Estimated by a model fitted to DFT

Fm-3m Ir(111) covered by P6/mmm CoSn(20-21) | ML-estimated r2SCAN+rVV10 | work of separation 4.01 J/m²
I-42d CaGeN2(110) covered by P63/mmc Pt2Si3(0001) | ML-estimated r2SCAN+rVV10 (remark: this method failed a lab check: work of separation) | work of separation 2.45 J/m²
I-42d AgAlTe2(110) covered by Immm V3B4(001) | ML-estimated r2SCAN+rVV10 (remark: this method failed a lab check: work of separation) | work of separation 2.26 J/m²
P4/nmm Ta2Se(001) covered by Fm-3m Co(110) | ML-estimated r2SCAN+rVV10 | work of separation 1.29 J/m²
Fd-3m LuIr2(111) covered by Fm-3m Ac(111) | ML-estimated r2SCAN+rVV10 | work of separation 3.55 J/m²
R-3m Ti5Al2C3(0001) on Pbcn W2C(010) | ML-estimated r2SCAN+rVV10 | work of separation 4.97 J/m²
Pnma CaZrO3(010) covered by Pnma LaYO3(100) | ML-estimated r2SCAN+rVV10 | work of separation 1.51 J/m²
Pt(001)/Mo2B(101) | ML-estimated r2SCAN+rVV10 (remark: this method has passed no lab check, and failed one on pairs that react) | work of separation 5.44 J/m²
R32 Ni3S2(10-11) on Fm-3m CoSi2(110) | ML-estimated r2SCAN+rVV10 | work of separation 1.95 J/m²
R-3m Y2C(10-14) covered by P-6m2 NbN(10-11) | ML-estimated r2SCAN+rVV10 | work of separation 3.2 J/m²
Fm-3m TbAs(100) covered by I4/mmm Hf3Te2(001) | ML-estimated r2SCAN+rVV10 | work of separation 0.45 J/m²
Fm-3m Al(100) covered by Pm-3m TmTl(110) | ML-estimated r2SCAN+rVV10 | work of separation 1.88 J/m²
R3m KBrO3(11-20) covered by I4/mmm WSi2(001) | ML-estimated r2SCAN+rVV10 (remark: this method failed a lab check: work of separation) | work of separation 3.17 J/m²
Pm-3m Ni3Ge(111) on P-3m1 BaMg2P2(0001) | ML-estimated r2SCAN+rVV10 (remark: this method failed a lab check: work of separation) | work of separation 1.58 J/m²
Cd(0001)/KBr(001) | ML-estimated r2SCAN+rVV10 (remark: this method failed a lab check: a work of adhesion's change between two substrates) | work of separation 0.3 J/m²
F-43m SiGe(110) covered by Pm-3m MgAg(110) | ML-estimated r2SCAN+rVV10 (remark: this method failed a lab check: work of separation) | work of separation 2.03 J/m²